- UIn3SiSbRhAu4 [P-62m]: ML-r2SCAN plasma frequency ωp 3.00 eV
- Sc4InAg3Pt8Au3 [P4/mmm]: ML-r2SCAN plasma frequency ωp 4.14 eV